Approximate values from a learned model for real and hypothetical materials.

Within ML-r2SCAN with HSE06 band edges, Ta2Ni on Si(001), with segregated Sb (remark: this method failed a lab check) is found to have a barrier height ΦBn of 0.41 eV.

Within ML-r2SCAN with HSE06 band edges, SrVO3/c-BN(110) (remark: this method failed a lab check) is found to have a barrier height ΦBn of 3.57 eV.

yttrium monosulfide/cadmium selenide (10-10) was studied in ML-r2SCAN with HSE06 band edges (remark: this method failed a lab check), where its barrier height ΦBn equals -0.21 eV.

vanadium aluminum carbide/3C-SiC(001) was studied in ML-r2SCAN with HSE06 band edges (remark: this method failed a lab check), where its barrier height ΦBn equals 0.30 eV.

silver/aluminum nitride (0001) was studied in ML-r2SCAN with HSE06 band edges (remark: this method failed a lab check), where its barrier height ΦBn equals 2.10 eV.

Cu3Se2 on Si(111) was studied in ML-r2SCAN with HSE06 band edges (remark: this method failed a lab check), where its barrier height ΦBn equals 0.52 eV.

dimolybdenum nitride/4H-SiC(0001) was studied in ML-r2SCAN with HSE06 band edges (remark: this method failed a lab check), where its barrier height ΦBn equals 1.46 eV.

HfOs/SiGe(110) was studied in ML-r2SCAN with HSE06 band edges (remark: this method failed a lab check), where its barrier height ΦBn equals 0.52 eV.

zirconium monogermanide/4H-SiC(000-1) was studied in ML-r2SCAN with HSE06 band edges (remark: this method failed a lab check), where its barrier height ΦBn equals 1.23 eV.

TiPt8/silicon(001), with segregated Zr was studied in ML-r2SCAN with HSE06 band edges (remark: this method failed a lab check), where its barrier height ΦBn equals 0.59 eV.

Within ML-r2SCAN with HSE06 band edges, tantalum trialuminide/6H-SiC(000-1) (remark: this method failed a lab check) is found to have a barrier height ΦBn of 2.04 eV.

GdB2 on O-terminated diamond(110) was studied in ML-r2SCAN with HSE06 band edges (remark: this method failed a lab check; 4f levels left out), where its barrier height ΦBn equals 2.47 eV.